formula  method  remark  valence band offset ΔEv (positive if lower in the second layer) [eV]
K0.5Ag0.5SbO3/KTa0.25Nb0.75O3 heterojunction grown on SrHf0.5Ti0.5O3(001)  an ML model of a dielectric-dependent hybrid+SOC  this method failed a lab check  0.39
BaTiO3/Ba0.5Sr0.5GeO3 heterojunction grown on PbSnO3(001)  an ML model of a dielectric-dependent hybrid+SOC  this method failed a lab check  0.02
K0.5Ag0.5Ta0.5Nb0.5O3/Ba0.5Ca0.5Zr0.25Hf0.75O3 heterojunction grown on NaNbO3(001)  an ML model of a dielectric-dependent hybrid+SOC  this method failed a lab check  0.67
BaZr0.5Ti0.5O3/PbHf0.5Ti0.5O3 on Ba0.5Pb0.5TiO3(001)  an ML model of a dielectric-dependent hybrid+SOC  this method failed a lab check  -1.06